Formula	Symmetry	Theory	T_D [K]
Be9Co25Tc6	P23	ML-r2SCAN	503
Hf5TaMn15Nb3V16	Pmmm	ML-r2SCAN	403
La6Cu2Ge7	C2/m	ML-r2SCAN	300
Sr3Ga2AlSi	Cmmm	ML-r2SCAN	302
InHf3N5	C2/m	ML-r2SCAN	436
ordered Ba0.5Ca0.5TiN2	P4mm	ML-r2SCAN	437
K2CaP2O6	C2/m	ML-r2SCAN	465
ordered Al0.5In0.5Ti	P4/mmm	ML-r2SCAN	435